Approximate values: calculated results with some random noise added.

The n-type barrier height for RuAl on AlGaN2(0001) (remark: this method failed its lab check), according to approximate r2SCAN with HSE06 band edges, is about 2.10 eV.
The energy of segregation to the interface from within GaAs obtained with approximate r²SCAN for Te substituting for As at the In0.25Ga0.75As/GaAs(001) heterointerface (0.78 x 10^14 cm^-2) is -0.16 eV.
Q: What is the approximate r2SCAN with HSE06 band edges n-type barrier height for HfSi in contact with Si(110), with interfacial Er (remark: this method failed its lab check; 4f levels left out)? A: about 0.13 eV.
The value we adopt for the approximate r²SCAN diffusion activation energy of vacancy-assisted diffusion of substitutional Ta on Ti sites in hcp Ti (P63/mmc) is about 2.8 eV.
The work of separation per unit area obtained with approximate r2SCAN+rVV10 for C2/c Cu6Sn5(001) on top of F-43m CdSe(110) (remark: this method failed a lab check: work of separation) is about 0.77 J m⁻².
The binding energy (Ga(As)^0 + Sn(Ga)^1+ → (Ga(As)-Sn(Ga))^1+, energy released on pairing) for the complex formed by Sn replacing Ga and a Ga antisite on the As site in GaAs (remark: Ga_As–Sn_Ga(+1) can rearrange into a lower defect), according to approximate r²SCAN, is about 0.30 eV.
This section concerns the complex formed by Ti replacing Hf and La replacing Hf in ordered Hf0.5Zr0.5O2 (Pc, compositionally ordered alloy), whose binding energy (neutral pair from neutral constituents, energy released on pairing) in approximate HSE06 is 0.85 eV.
Next is a bilayer with BN on top of WSe2, where approximate r2SCAN+rVV10 with HSE06 band edges puts the band offset CBM(BN) − CBM(WSe2) at about 2.8 eV.
With exchange and correlation described by approximate HSE06 (Ansatz, on a learned potential's structure, mesh ang: 23), the grain boundary segregation energy per defect for the Σ3(111) GB in Mo with a vacancy at its compressed site is -3.5 eV.
Method: approximate r2SCAN+rVV10; property: work of separation per unit area; structure: C2/c Bi2Se3O10(110) on Cmce LaOS(110); value: 0.82 J m⁻².
The predicted band offset CBM(In0.125Al0.5Ga0.375As) − CBM(In0.5625Al0.4375P) for Al0.4375In0.5625P/In0.125Al0.5Ga0.375As, strained to AlAs0.6875P0.3125 (001), using approximate HSE06 + SOC, is about -0.01 eV.
The approximate r2SCAN+rVV10 with HSE06 band edges value of the band offset CBM(Mo0.75W0.25Te2) − CBM(HfS2) for a bilayer with W0.25Mo0.75Te2 on top of HfS2 (remark: unreliable, as it has next to no gap) is about 1.21 eV.
At the approximate r2SCAN+rVV10 level, the work of separation per unit area for Cmcm Ta3N5(001) on top of R-3m NaTmS2(0001) is about 1.2 J m⁻².
The approximate r2SCAN+rVV10 with HSE06 band edges n-type barrier height for Pm-3m YPt3(111) on P-3m1 SnS2(0001) (remark: this method failed a lab check: a barrier's change between two metals on one substrate) is about 0.44 eV.
Estimated barrier to long-range migration in three dimensions for He migration by the interstitial mechanism in TiC (Fm-3m, rock-salt) (approximate r²SCAN): about 0.06 eV.
According to approximate HSE06 + SOC, the change in n-type Schottky barrier height for an amorphous Ti0.62(Si,Ge)0.38 contact on Si0.5Ge0.5 (sample 4) with As in place of the plane-2 Si atom at site 3 (adjacent to 2 Ti, 1 Ge and 3 Si) equals -0.19 eV.
For Be replacing Ge or Si at the interface between Si0.5Ge0.5 and the Si(001) substrate (1.69 x 10^14 cm^-2) (remark: the alloy is an ordered stand-in), approximate r²SCAN gives the ΔE for impurity transfer (bulk Si → bulk Si0.5Ge0.5) as about -0.60 eV.
Q: What is the approximate HSE06 segregation energy from bulk Si for Br as an interstitial at the interface of Si0.75Ge0.25 on Si(001) (1.69×10¹⁴ per cm²) (remark: the alloy is an ordered stand-in)? A: about -0.09 eV.
